Estimates for ideal, clean interfaces

ML-r2SCAN+rVV10 gives orthorhombic Ru5Si3(010) on body-centered cubic Na(100) an ideal work of separation (W_sep) of 1.64 J/m2.